We used a machine-learned model to estimate what the named method would give for every value below; these are not calculations or measurements. Some random noise has been added.

For the Zr_i defect attached to the Te4V complex in Ge, we find the ML-predicted HSE06 incremental binding energy (separate cluster and interstitial minus the combined complex, all neutral) to be 1.8 eV.
As for the Na interstitial held at a vacancy with two Bi on neighbouring lattice sites in germanium (remark: all defects neutral), the interstitial-to-cluster binding energy with ML-predicted HSE06 comes out at 0.75 eV.
For one Al atom in place of a host Ge atom adjacent to Li at a site normally held by Ge in germanium (remark: all defects neutral), the pairwise binding energy expected from ML-predicted HSE06 is 0.6 eV.
The entry for O at an interstitial site as a nearest neighbour of interstitial Zn in SiGe, ordered as zinc blende (the real alloy is random) records the ML-predicted HSE06 binding energy (drop in energy from two distant neutral defects to one neutral pair) as 0.86 eV.
The value we adopt for the ML-predicted HSE06 neutral-state binding energy of a vacancy immediately neighbouring one Au atom in place of a host Ge atom in Ge is 1.2 eV.
For reference, the ML-predicted HSE06 incremental binding energy (separate cluster and interstitial minus the combined complex, all neutral) for a vacant site bordered by two N in substitutional positions in germanium with an interstitial Cr atom attached is about 3.7 eV.
The ML-predicted HSE06 number for the interstitial trapping energy of a vacancy decorated with three Si on adjacent substitutional sites in Ge after capturing the Zr interstitial (remark: all defects neutral) is 3.2 eV.
Next is a single Sn2V defect in Si with interstitial Ag attached (remark: all defects neutral), where ML-predicted HSE06 puts the interstitial trapping energy at 2.76 eV.
The ML-predicted HSE06 neutral complex binding energy for SiGe, ordered as zinc blende (the real alloy is random) with Sn at a site normally held by Ge sitting right next to Cr occupying one Ge site is 0.3 eV.
In the ML-predicted HSE06 description of a complex of Nb at an interstitial site and Co substituting for Ge at nearest-neighbour separation in Ge, the defect-pair binding energy (all species neutral, positive for attraction) is about 2.1 eV.
ML-predicted HSE06 puts the binding energy (separated minus paired, all defects neutral) for Nb at a site normally held by Si and Al occupying one Si site in adjacent positions in the Si (Fd-3m) lattice at 1.2 eV.
For a system consisting of Cu on the Si sublattice and the Hf_i defect side by side in Si (remark: all defects neutral), the ML-predicted HSE06 binding energy is 2.6 eV.
Property: capture energy (drop in energy on adding one neutral interstitial to the neutral cluster); system: interstitial Hf added to a complex of one vacancy and four N on adjoining lattice sites in germanium; ML-predicted HSE06 value: about 3.7 eV.
As for the S3V complex in silicon, the total neutral-cluster binding energy with ML-predicted HSE06 comes out at 8.2 eV.
